The following values are all machine-learning estimates of the named functional's results, rather than calculations or measurements. Some random noise has been added.

The short answer is that the ML-estimated r2SCAN+rVV10 separation energy per unit area (after relaxation, impurity kept on the side that minimizes the energy) for an overlayer of Bi(0001) on La2O3(0001) (A-type sesquioxide structure) with Mg at 1.86 monolayer coverage at the buried interface (remark: this method failed a lab check: a work of adhesion's change between two substrates) is 0.8 J/m².
The relaxed separation energy per unit area obtained with ML-estimated r2SCAN for the Sn(100)/wurtzite-type GaN(10-10) boundary decorated with O at a coverage of 1 ML (remark: not checked against measurements) is about 1.51 J/m2.
According to ML-estimated r2SCAN, the segregation energy for PtIn2 on Si(111) with interstitial Na at the interface (remark: an idealized interface) equals -2.06 eV.
Modelling Cu(001) deposited over an amount of C equivalent to 1/3 ML on pseudobrookite-type Ta3N5(110) (remark: this method failed its lab check) with ML-estimated r2SCAN+rVV10, one finds that the work of separation after relaxation is 1.5 J/m2.
